Estimates, from a fitted model

# ML-estimated bulk modulus [GPa]; ML-estimated atomic volume [Å³]
Cs3AgH5: 11.8 23.9
Li2Ir2O5: 137 10.05
EuSi3Ni (I4mm): 95 16.91
Mn0.9Cu0.1Cr2O4: 191 10.68
MnIrP: 186 13.51
GdF (Fm-3m): 78 17.87
Fe0.88Te0.12 (Im-3m): 122 13.30
TaNbAl2O8: 189 11.47